# Machine-learning estimates

SrNiCo2F8 [R-3] was studied in ML-r²SCAN+U, where its mh* (DOS) equals 28.5 m_0.

tetragonal SeOCl4 [I-42m] was studied in ML-r²SCAN+rVV10, where its mh* (DOS) equals 10.0 m_0.

Within ML-r²SCAN+rVV10, orthorhombic potassium gold arsenide (K2AuAs2) [Cmcm] is found to have a mh* (DOS) of 2.02 m_0.

Within ML-DFT-r2SCAN, rhombohedral strontium magnesium palladium oxide (Sr3MgPdO6) [R-3c] is found to have a mh* (DOS) of 4.1 m_0.

Within ML-r²SCAN+rVV10, monoclinic Hg3Te2PO10 [P21/c] is found to have a mh* (DOS) of 5.2 m_0.

CsRb2InCl6 [R-3] was studied in ML-r²SCAN+rVV10, where its mh* (DOS) equals 16.6 m_0.

AcHF4 [Cmcm] was studied in ML-DFT-r2SCAN, where its mh* (DOS) equals 8.5 m_0.

orthorhombic Cu2GeSe2S [Cmc21] was studied in ML-DFT-r2SCAN, where its mh* (DOS) equals 1.34 m_0.

Within ML-r²SCAN+rVV10, monoclinic Ca3Hf3CdSCl2O10 [P21/c] is found to have a mh* (DOS) of 4.4 m_0.

orthorhombic Ba2SiTe5 [Pnma] was studied in ML-r²SCAN+rVV10, where its mh* (DOS) equals 1.42 m_0.

Within ML-r²SCAN+U+rVV10, triclinic SbFe2V2O9 [P1] is found to have a mh* (DOS) of 10.5 m_0.

Within ML-DFT-r2SCAN, monoclinic potassium zirconium fluoride (K3ZrF7) [Cm] is found to have a mh* (DOS) of 22.2 m_0.